Estimated by a model fitted to DFT

estimated r²SCAN+rVV10 run on hexagonal Hf5Ge3 (10-10) with a hexagonal Hf (0001) overlayer finished: work of separation = 3.9 J/m²
estimated r²SCAN+rVV10 run on NaTaO3 (010) (orthorhombic perovskite type) covered by Ag (001) (remark: this method failed a lab check: a work of adhesion's change between two substrates) finished: work of separation = 0.6 J/m²
estimated r²SCAN+rVV10 run on hexagonal BN (0001) with a cubic RbH (100) overlayer finished: work of separation = 0.3 J/m²
estimated r²SCAN+rVV10 run on monoclinic Pt3Si (11-1) with a TiSi2 (010) [Fddd] overlayer finished: work of separation = 3.8 J/m²
estimated r²SCAN+rVV10 run on I4/mcm SrS2(112) on Fm-3m NiO(100) finished: work of separation = 1.1 J/m²
estimated r²SCAN+rVV10 run on cubic MgSe2 (100) with a rhombohedral Bi (01-12) overlayer (remark: this method failed a lab check: work of separation) finished: work of separation = 0.4 J/m²
estimated r²SCAN+rVV10 run on monoclinic Nb2O5 (100) with a C40 TaGe2 (0001) overlayer (remark: this method failed a lab check: work of separation) finished: work of separation = 1.5 J/m²
estimated r²SCAN+rVV10 run on cubic Cu3TaSe4 (100) with a L10 MnPt (001) overlayer (remark: this method failed a lab check: work of separation) finished: work of separation = 1.5 J/m²
estimated r²SCAN+rVV10 run on SiC (110) [F-43m] with a B2 TiTc (110) overlayer (remark: this method failed a lab check: work of separation) finished: work of separation = 5.4 J/m²
estimated r²SCAN+rVV10 run on Fm-3m TbTe(100) on P63/mmc MoSe2(0001) (remark: this method failed a lab check: work of separation) finished: work of separation = 0.6 J/m²
estimated r²SCAN+rVV10 run on tetragonal Ta2B (001) with a C15 HfMo2 (100) overlayer finished: work of separation = 4.8 J/m²
estimated r²SCAN+rVV10 run on rhombohedral ZnTiO3 (0001) with a fcc Cu (100) overlayer (remark: this method failed a lab check: work of separation) finished: work of separation = 1.3 J/m²
estimated r²SCAN+rVV10 run on P-6m2 ZrTe(10-11) on Pbcm CaNb2O4(010) (remark: this method failed a lab check: work of separation) finished: work of separation = 0.9 J/m²
estimated r²SCAN+rVV10 run on fluorite-type PtIn2 (110) with a fcc Al (110) overlayer finished: work of separation = 1.9 J/m²
estimated r²SCAN+rVV10 run on TiSi2 (021) [Cmcm] with a rhombohedral PtTe (0001) overlayer finished: work of separation = 0.9 J/m²
estimated r²SCAN+rVV10 run on orthorhombic YF3 (101) with a hexagonal TlInS2 (0001) overlayer finished: work of separation = 0.3 J/m²
estimated r²SCAN+rVV10 run on tetragonal AgIn5Se8 (001) with a cubic CsF (100) overlayer finished: work of separation = 0.3 J/m²
estimated r²SCAN+rVV10 run on Fm-3m PtSn2(110) on Fm-3m Ni(111) finished: work of separation = 2.8 J/m²
estimated r²SCAN+rVV10 run on Pm-3m TiRu(100) on Fm-3m HgF2(110) (remark: this method failed a lab check: work of separation) finished: work of separation = 5.3 J/m²
estimated r²SCAN+rVV10 run on P6/mmm YB2(10-11) on Pm-3m NiAl(110) finished: work of separation = 2.5 J/m²
estimated r²SCAN+rVV10 run on Fm-3m ThSe(100) on Fd-3m ZrMo2(100) finished: work of separation = 2.4 J/m²
estimated r²SCAN+rVV10 run on tetragonal HfH2 (101) with a tetragonal MnAl (001) overlayer finished: work of separation = 2.9 J/m²
estimated r²SCAN+rVV10 run on hexagonal SrCuAs (10-10) with a tetragonal Ba3TiS5 (001) overlayer finished: work of separation = 0.9 J/m²
estimated r²SCAN+rVV10 run on OsB2 (210) (ruthenium diboride type) covered by Ag (001) (remark: this method has passed no lab check, and failed one on pairs that react) finished: work of separation = 2.2 J/m²